{"formula": "Ge(CO3)2", "sg": "P21/c", "xc": "ML-r2SCAN", "ΣI_IR [km/mol]": 8854}
{"formula": "ZnSiSb3As2Ru2", "sg": "Pnma", "xc": "ML-r2SCAN", "max. atomic-sphere spin moment m_s [μ_B]": 0.35}
{"formula": "Ba2Ge", "sg": "Pnma", "case": "chlorine-for-germanium substitution (ClGe), Δμ at the growth limit of lowest defect ΔH_f", "xc": "ML-r2SCAN with HSE06 band edges", "remark": "further charges may be stable", "defect formation energy at the valence band maximum (q = +2) [eV]": 0.38}
{"formula": "film of BaO(100) on InGaN2(100) [wurtzite (11-20)]", "xc": "ML-r2SCAN+rVV10 with HSE06 band edges", "electron barrier from InGaN2 into BaO [eV]": 0.29}
{"formula": "YCu2ZrSb2", "sg": "I4mm", "xc": "ML-r2SCAN", "interband contribution to ε_2 at 2 eV": 16.1}
{"formula": "Rb2MnRhO6", "sg": "I4/mmm", "xc": "ML-r2SCAN+U", "bulk/shear modulus ratio": 1.68}
{"formula": "NaCoPaO4", "sg": "Imma", "xc": "ML-r2SCAN+U", "volume per atom [Å³/atom]": 14.2}
{"formula": "K5Bi(P2O7)2", "sg": "P-1", "xc": "ML-r2SCAN", "m*_DOS (electrons) [m0]": 5.0}
{"formula": "RbSrN3O6", "sg": "C2/c", "xc": "ML-r2SCAN shifted to the HSE06 gap", "direct optical absorption onset E_onset at 10 μm⁻¹ [eV]": 5.33}
{"formula": "CaIn2Se4", "sg": "P2/c", "xc": "ML-r2SCAN", "E_coh [eV per atom]": 3.55}
{"formula": "ZrSi", "sg": "Cmcm", "case": "(130) facet", "xc": "ML-r2SCAN", "mean in-plane tensile surface stress [N/m]": 1.90}